Surrogate-model predictions for known or invented materials (not first-principles results):

Ga2S3 (R-3c) was studied in ML-r2SCAN+rVV10, where its hole mass equals 0.76 m_e.
C on O's site in KNaEuTaO5 (P4/nmm) (in the growth that favours it most) was studied in ML-r2SCAN with HSE06 band edges (remark: further charges may be stable), where its formation energy ΔEf with the Fermi level at the center of the bandgap equals 4.03 eV.
Ag2ZnSiTe2Se2 (#42) was studied in ML-r2SCAN+rVV10, where its hole mass equals 0.49 m_e.
Within ML-r2SCAN+rVV10 with HSE06 band edges, tetragonal Ca4Bi2O(001)/cubic SrS(100) is found to have an Ev(film) - Ev(substrate) of 2.73 eV.
Within ML-HSE06, a-Al0.58Si0.22Sc0.2O1.38N0.15 (remark: a learned potential made the glass) is found to have an estimated Eg (with band tails) of 4.70 eV.
CuVRe2 (#225) was studied in ML-PBEsol, where its heat of formation equals 0.03 eV/atom.
K6NaErIn4Te10 (#15) was studied in ML-HSE06, where its ε_inf equals 5.65.
BL PdSeO3 was studied in ML-r2SCAN+rVV10 (remark: this method failed a lab check), where its reversible work of separation per unit interface area equals 0.408 J/m2.